| Compound | Symmetry | System | Method | Remark | Result |
|---|---|---|---|---|---|
| Ti-terminated TiB₂(0001) (aluminium diboride structure) covered by Cd(0001) | - | - | ML-r2SCAN+rVV10 | this method failed a lab check | work of separation 3.0 J/m² |
| film of Rh(100) on RuAl(110), fit 2 | - | - | ML-r2SCAN+rVV10 | this method failed a lab check | work of separation 5.4 J/m² |
| yttrium sulfate hydroxide | P2₁/c | - | ML-r2SCAN meta-GGA | - | shear modulus 43 GPa |
| LaWRhH₂ | I4̄m2 | - | ML-r2SCAN meta-GGA | - | energy of formation -0.3 eV/atom |
| ZnGe₁₄Si₁₇ | Pm | - | ML-HSE06 hybrid DFT | - | predicted band gap 0.7 eV |
| CaPtSi₂ | Cmcm | - | ML-r2SCAN meta-GGA | - | plasma frequency 5.0 eV |
| Nd4Sc4B8S21O3 | R-3 | - | ML-r2SCAN meta-GGA | without LO-TO splitting | top optical phonon 1074 cm-1 |
| Mo₂C on top of InGaAs₂(001) | - | - | ML-r2SCAN meta-GGA | - | interface energy 1.6 J/m² |
| SrS | Fm-3m | S vacancy, in the growth that favours it most | ML-r2SCAN+rVV10 with HSE06 band edges | further charges may be stable | formation energy with Fermi level in mid gap -0.7 eV |
| (010) CuGaAl₂O₅ surface | Pmn2₁ | - | ML-r2SCAN+rVV10 | - | ionization energy 5.2 eV |
| KSnH3 | I4/mmm | (213) surface | ML-r2SCAN+rVV10 | - | surface energy 0.2 J/m2 |
| amorphous Y0.9Al0.1O1.5 on SiGe | - | - | ML-r2SCAN with hybrid band edges | a learned potential made the glass; this method failed a lab check | electron barrier 2.1 eV |
| dibarium trisilicate | P2₁/c | substitutional Sb impurity at the Si site | ML-r2SCAN with HSE06 band edges | further charges may be stable | transition level above valence band (+1/0) 3.4 eV |
| Ag₂InAlSe₄ | I4̄ | Al vacancy | ML-HSE06 hybrid DFT | further charges may be stable | transition level above valence band (0/-1) 0.7 eV |
| Zr3Ru2Ag | P4/mmm | - | ML-r2SCAN meta-GGA | - | predicted band gap 0.0 eV |
| YSb on top of GaN(0001̄) | - | - | ML-r2SCAN with HSE06 band edges | this method failed a lab check | electron barrier 0.5 eV |